Crystal	Method	Remark	Formation energy [eV/atom]
glassy SnAlZnOx (Sn:Al:Zn = 63:29:8)	ML-r²SCAN+rVV10	a learned potential made the glass	-2.11
glassy Nb–Sb–Te (18 at.% Nb, 39 at.% Sb and 43 at.% Te)	ML-r²SCAN+rVV10	a learned potential made the glass	-0.11